Rough figures, taken from calculations and perturbed at random

With approximate r2SCAN, we obtain for the -3 state of In on the Ga site paired with a Ga vacancy in Ga2O3 (β-phase) (remark: The r2SCAN search in the smaller supercell gave a path whose top lies 0.4 eV above this path's highest saddle in that same cell) a diffusion barrier (along [0 1 0]) of 1.59 eV.